Please note that all values here are machine-learned estimates of the indicated method's results, not actual calculations or measurements. Some random noise has been added.

System: the chlorine-palladium pair (Clᵢ–Pdᵢ) in CuAu-type InGaAs₂ (an ordered alloy); functional: surrogate hybrid DFT (HSE06); binding energy of the complex (isolated defects minus complex) for neutral defects: 0.52 eV.
With surrogate hybrid DFT (HSE06), the complex binding energy for neutral pair from neutral constituents (positive means attraction) for In on Ga's site next to interstitial B in β-Ga2O3 (C2/m) is about 0.5 eV.
Note that the surrogate DFT (r2SCAN) interface segregation energy (lowest-energy interface site minus semiconductor bulk site) for an interface between Cu and Ge(110) containing a substitutional magnesium atom (remark: an idealized interface) is about -1.4 eV.
Applied to an interface between V<sub>2</sub>B<sub>3</sub> (relaxed from COD 1510956) and Si(001) containing a single gold interstitial (remark: an idealized interface), surrogate DFT (r2SCAN) gives the best-site segregation energy (interface minus semiconductor interior) as -2.7 eV.
System: the Bi(0001)-on-ruthenium diboride-structured RuB<sub>2</sub>(110) interface carrying hydrogen at 13.7 atoms per nm² (remark: not checked against measurements); functional: surrogate DFT (r2SCAN); work of separation after relaxation: 0.1 J m-2.
When one palladium atom in an interstitial position in the interfacial region of amorphous Ho<sub>0.7</sub>Si<sub>0.3</sub>O<sub>1.41</sub>N<sub>0.16</sub>/Ge(001) (remark: an idealized interface; a learned potential made the glass) is treated with surrogate DFT (r2SCAN), the dopant segregation energy (positive if the dopant prefers the semiconductor interior to every interface site) is -0.2 eV.
Modelling substitutional magnesium on the Si site at the interface between Y<sub>3</sub>Ge<sub>5</sub> (AlB2 type with ordered vacancies) and Si(111) (remark: an idealized interface) with surrogate DFT (r2SCAN), one finds that the segregation energy (best interface site versus semiconductor bulk, negative values favour pile-up) is about -1.7 eV.
Q: What is the surrogate DFT (r2SCAN) work of adhesion (energy per area to part the interface into relaxed surfaces, leaving the impurity where the energy is lower) for a layer of CuAu(101) on a substrate of α-MoB-structured MoB(112) with boron at an areal density of 7.8 nm^-2 sandwiched between them (remark: not checked against measurements)? A: about 2.22 J m-2.
The surrogate DFT (r2SCAN) data give the impurity-modified work of separation for the Nb(110)/rock salt-structured TiN(001) junction incorporating a sheet density of 1.0e15 boron atoms per cm² (remark: not checked against measurements) as about 2.28 J m-2.
The Eb (neutral defects, isolated defects minus complex) for Fe on Si's site next to O on Si's site in diamond cubic Si (Fd-3m), according to surrogate hybrid DFT (HSE06), is 1.6 eV.
Note on the Cl-Zn pair (Clᵢ–Zn_C) in carbon (Fd3̄m): Eb for neutral defects (positive = bound) with surrogate hybrid DFT (HSE06) is 3.60 eV.
When the Cu(001)/valentinite-structured Sb<sub>2</sub>O<sub>3</sub>(100) stack with 1.3e15 atoms/cm² of sulfur between the layers (remark: this method failed a lab check: a work of adhesion's change between two substrates) is treated with surrogate r2SCAN+rVV10, the interfacial work of separation is 0.3 J m-2.
